To the reader: each result here is what a machine-learned model estimates the named functional would give, not a calculation or measurement. Some random noise has been added.

Q: What is the ML-predicted HSE06 hybrid DFT binding energy of the complex for neutral pair from neutral constituents (isolated defects minus complex) for Ta on Sn's site next to Ta on Sn's site in alpha-SnO (P4/nmm)? A: -0.1 eV.
Question: For a boron–nitrogen defect pair (B_Ga–N_i) in GaAs, what is the pair binding energy (neutral defects, positive = bound) in ML-predicted HSE06 hybrid DFT? Answer: 1.7 eV.
The value we adopt for the ML-predicted r2SCAN meta-GGA interface segregation energy of the Zn_i defect at the interface of a-Ga2O3 on Si3Ge (001) (remark: an idealized interface; a learned potential made the glass) is about -2.1 eV.
We report the ML-predicted r2SCAN meta-GGA relaxed work of separation (cost per unit area of detaching the film, with the impurity on the more favourable face) for an interface holding H at a dose of 1.2e15 cm^-2 between Ru (0001) and quartz-structured GeO2 (0001) (remark: not checked against measurements) as about 0.02 J m⁻².
The ML-predicted HSE06 hybrid DFT binding energy (positive if they attract) (between neutral defects) for Be on Ga's site next to S on P's site in zinc-blende GaP (F-43m) is 2.6 eV.
Applied to the Al (fcc)/Si (111) heterointerface hosting the F_i defect (remark: an idealized interface), ML-predicted r2SCAN meta-GGA gives the segregation energy per atom (most stable interface position minus a position inside the semiconductor) as about -1.76 eV.
Note on an extra Ti atom between lattice sites trapped by the PV complex in Si: neutral-interstitial binding energy with ML-predicted HSE06 hybrid DFT is 3.6 eV.
ML-predicted HSE06 hybrid DFT predicts the association energy for neutral pair from neutral constituents (energy cost of separating the pair) for the (Pd(i)–Cu(i)) defect complex in diamond (C) to be 3.1 eV.
Method: ML-predicted r²SCAN+rVV10; property: relaxed work of separation (impurity left on the energetically preferred surface); structure: Sn (100)/CaF2 (111) with 3.5 S atoms per square nanometre between film and substrate (remark: this method failed a lab check: a work of adhesion's change between two substrates); value: about 0.2 J m⁻².
[ML-predicted HSE06 hybrid DFT] The interstitial detachment energy (cost of moving the added interstitial far from the cluster, all species neutral) for Na at an interstitial site trapped by a vacancy decorated with three In on adjacent substitutional sites in diamond-cubic Ge is 1.0 eV.
Note that the ML-predicted HSE06 hybrid DFT complex binding energy (neutral pair from neutral constituents, energy cost of separating the pair) for an As–F defect pair (As_N–F_i) in alpha-GaN is about 1.0 eV.
As for the vacancy–Co complex (Vac<sub>O</sub>–Co<sub>i</sub>) in o-HfO<sub>2</sub> (Pca2<sub>1</sub>, #29), the binding energy (positive if they attract) (between neutral defects) with ML-predicted HSE06 hybrid DFT comes out at 1.9 eV.
This section concerns Cr at an interstitial site at the Al/SiGe (110) interface (remark: an idealized interface), whose minimum segregation energy (interface minus semiconductor interior, at the most favourable site) in ML-predicted r2SCAN meta-GGA is about -2.32 eV.
In the case of Sb at a site normally held by Si at the interface that Si (001) forms with NbNi3 (remark: an idealized interface), the dopant segregation energy (best interface site relative to the semiconductor interior, negative if the interface is preferred) from ML-predicted r2SCAN meta-GGA is -0.8 eV.
We report the ML-predicted HSE06 hybrid DFT pairing energy for neutral pair from neutral constituents (isolated defects minus complex) for an interstitial iron atom paired with a substitutional fluorine impurity at the oxygen site in rutile TiO2 (P4_2/mnm, No. 136) as about -0.7 eV.
The ML-predicted HSE06 hybrid DFT result for the binding energy (positive if they attract) (between neutral defects) of the complex formed by a Co dopant on a Si site and a W dopant on a Si site in 4H-silicon carbide is 1.2 eV.
When the chromium-chromium pair (Cr_Hf–Crᵢ) in orthorhombic hafnium oxide (Pca2₁) is treated with ML-predicted HSE06 hybrid DFT, the binding energy (positive if they attract) (between neutral defects) is 6.9 eV.
